The ML-estimated total thermal conductivity of PdCuO2 is close to 6.5 W/(m K).
entry: Al4HgAs4S | ML-estimated fundamental band gap | 2.97 eV
Actually the ML-estimated band gap of CaSn(PS4)2 is 2.50 eV.
OK so BiKF4 has an ML-estimated elastic constant C13 of 31 gigapascals.
SeBr2 shows an ML-estimated ionization energy IE of around 7.0 electron volts.
The ML-estimated band gap associated with BaBeSe2 is 3.6 electron volts.
Likewise, CuSnSeF possesses an ML-estimated ionization energy IE of 4.8 electron-volts.
In Bi3Zn2CsO7 the ML-estimated band gap is 2.72 eV at room temperature.
The tabulated ML-estimated Debye temperature of NiLaSb2 is 322 K.
The ML-estimated band gap of YAs0.9P0.1O4 is usually quoted as 5.39 eV.
Update: Ta3Si ML-estimated elastic stiffness constant C11 is 346 GPa.
Nominal ML-estimated total thermal conductivity of ZnEu2PF3: 2.2 W/(m K)